A fitted model's guesses for known or invented materials

[ML-r²SCAN+rVV10] tetragonal LaOF(101) on top of cubic NaBr(100) (remark: this method failed a lab check): work of separation = 0.50 J/m²
[ML-r²SCAN+rVV10] cubic TiN(100) on top of orthorhombic Ag₂O₃(110) (remark: this method failed a lab check): work of separation = 5.55 J/m²
[ML-r²SCAN+rVV10] orthorhombic HfSi(110) on top of cuprite Cu₂O(110) (remark: this method failed a lab check): work of separation = 3.10 J/m²
[ML-r²SCAN+rVV10] hexagonal AlB₂(101̄1) on top of orthorhombic RuB₂(110) (remark: this method failed a lab check): work of separation = 3.07 J/m²
[ML-r²SCAN+rVV10] cubic BP(100) on top of rhombohedral Al₂O₃(0001), lattice match 2 (remark: this method failed a lab check): work of separation = 1.41 J/m²
[ML-r²SCAN+rVV10] cubic K₂PtCl₆(110) on top of cubic ScPdSb(110) (remark: this method failed a lab check): work of separation = 1.04 J/m²
[ML-r²SCAN+rVV10] cubic FeCo(110) on top of orthorhombic CsS(011) (remark: this method failed a lab check): work of separation = 1.01 J/m²
[ML-r²SCAN+rVV10] hexagonal Ru(0001) on top of orthorhombic K₂S₃(010), lattice match 2 (remark: this method failed a lab check): work of separation = 2.31 J/m²